According to ML-r2SCAN, La<sub>3</sub>In in contact with a-ZrO<sub>2</sub> (remark: a learned potential made the glass) has a unrelaxed work of separation of 3.6 J/m².
At the ML-r2SCAN level, crystalline Nb<sub>3</sub>Ta in contact with a-Al<sub>2</sub>O<sub>3</sub> (remark: a learned potential made the glass) shows a unrelaxed work of separation of 3.1 J/m².
According to ML-r2SCAN, Ta3Ag on amorphous HfO2 with 2 O/nm² between them (remark: a learned potential made the glass) has a unrelaxed work of separation of 2.8 J/m².
According to ML-r2SCAN, crystalline MoTaN<sub>2</sub> in contact with a-Al<sub>2</sub>O<sub>3</sub>, interfacial oxygen 4.5 nm⁻² (remark: a learned potential made the glass) has a unrelaxed work of separation of 3.7 J/m².
At the ML-r2SCAN level, SnW in contact with a-Al<sub>2</sub>O<sub>3</sub>, interfacial oxygen 7 nm⁻² (remark: a learned potential made the glass) shows a unrelaxed work of separation of 1.7 J/m².
At the ML-r2SCAN level, Zr<sub>3</sub>W in contact with a-HfSiO<sub>4</sub> (remark: a learned potential made the glass) shows a unrelaxed work of separation of 2.7 J/m².
At the ML-r2SCAN level, W<sub>3</sub>Mn in contact with a-SiO<sub>2</sub> (remark: a learned potential made the glass) shows a unrelaxed work of separation of 1.8 J/m².
At the ML-r2SCAN level, crystalline Cr<sub>3</sub>V in contact with a-SiO<sub>2</sub> (remark: a learned potential made the glass) shows a unrelaxed work of separation of 2.4 J/m².
According to ML-r2SCAN, crystalline HfMoC<sub>2</sub> in contact with a-Al<sub>2</sub>O<sub>3</sub> (remark: a learned potential made the glass) has a unrelaxed work of separation of 1.4 J/m².
According to ML-r2SCAN, crystalline HfMoC<sub>2</sub> in contact with a-HfO<sub>2</sub>, interfacial oxygen 7 nm⁻² (remark: a learned potential made the glass) has a unrelaxed work of separation of 3.1 J/m².
According to ML-r2SCAN, Mn3Ta on amorphous Al2O3 (remark: a learned potential made the glass) has a unrelaxed work of separation of 2.6 J/m².
At the ML-r2SCAN level, Ti<sub>3</sub>Pb in contact with a-ZrO<sub>2</sub> (remark: a learned potential made the glass) shows a unrelaxed work of separation of 2.7 J/m².
At the ML-r2SCAN level, Ca<sub>3</sub>Pd in contact with a-HfO<sub>2</sub> (remark: a learned potential made the glass) shows a unrelaxed work of separation of 2.6 J/m².
According to ML-r2SCAN, AuOs in contact with a-HfO<sub>2</sub> (remark: a learned potential made the glass) has a unrelaxed work of separation of 0.6 J/m².
At the ML-r2SCAN level, largely disordered PtTl in contact with a-Al<sub>2</sub>O<sub>3</sub> (remark: a learned potential made the glass) shows a unrelaxed work of separation of 0.5 J/m².
At the ML-r2SCAN level, crystalline WMoC<sub>2</sub> in contact with a-HfO<sub>2</sub> (remark: a learned potential made the glass) shows a unrelaxed work of separation of 1.5 J/m².
At the ML-r2SCAN level, largely disordered Cd3Al on amorphous Al2O3 (remark: a learned potential made the glass) shows a unrelaxed work of separation of 1.1 J/m².
According to ML-r2SCAN, PbTi in contact with a-ZrO<sub>2</sub> (remark: a learned potential made the glass) has a unrelaxed work of separation of 1.4 J/m².
At the ML-r2SCAN level, crystalline Pb<sub>3</sub>Ni in contact with a-SiO<sub>2</sub> (remark: a learned potential made the glass) shows a unrelaxed work of separation of 0.0 J/m².
According to ML-r2SCAN, Re<sub>3</sub>Sn in contact with a-Al<sub>2</sub>O<sub>3</sub> (remark: a learned potential made the glass) has a unrelaxed work of separation of 0.4 J/m².
According to ML-r2SCAN, largely disordered MgRu in contact with a-Al<sub>2</sub>O<sub>3</sub>, interfacial oxygen 7 nm⁻² (remark: a learned potential made the glass) has a unrelaxed work of separation of 3.6 J/m².
At the ML-r2SCAN level, MoSr on amorphous Al2O3 with 2 O/nm² between them (remark: a learned potential made the glass) shows a unrelaxed work of separation of 2.4 J/m².
At the ML-r2SCAN level, Ca<sub>3</sub>Ru in contact with a-HfSiO<sub>4</sub>, interfacial oxygen 7 nm⁻² (remark: a learned potential made the glass) shows a unrelaxed work of separation of 2.3 J/m².
According to ML-r2SCAN, crystalline Zr<sub>3</sub>Tl in contact with a-Al<sub>2</sub>O<sub>3</sub> (remark: a learned potential made the glass) has a unrelaxed work of separation of 3.2 J/m².
At the ML-r2SCAN level, CaMo on amorphous ZrO2 (remark: a learned potential made the glass) shows a unrelaxed work of separation of 3.1 J/m².
At the ML-r2SCAN level, crystalline Rh<sub>3</sub>W in contact with a-HfO<sub>2</sub> (remark: a learned potential made the glass) shows a unrelaxed work of separation of 2.0 J/m².
At the ML-r2SCAN level, crystalline Mo3ScC4 on amorphous SiO2 (remark: a learned potential made the glass) shows a unrelaxed work of separation of 1.3 J/m².
At the ML-r2SCAN level, crystalline NbPt in contact with a-HfSiO<sub>4</sub>, interfacial oxygen 2 nm⁻² (remark: a learned potential made the glass) shows a unrelaxed work of separation of 2.2 J/m².
According to ML-r2SCAN, crystalline Re in contact with a-HfO<sub>2</sub>, interfacial oxygen 4.5 nm⁻² (remark: a learned potential made the glass) has a unrelaxed work of separation of 2.0 J/m².
According to ML-r2SCAN, Ba<sub>3</sub>Ni in contact with a-ZrO<sub>2</sub> (remark: a learned potential made the glass) has a unrelaxed work of separation of 2.7 J/m².
According to ML-r2SCAN, Ba<sub>3</sub>Rh in contact with a-SiO<sub>2</sub> (remark: a learned potential made the glass) has a unrelaxed work of separation of 2.4 J/m².
According to ML-r2SCAN, NiTl in contact with a-SiO<sub>2</sub> (remark: a learned potential made the glass) has a unrelaxed work of separation of 0.1 J/m².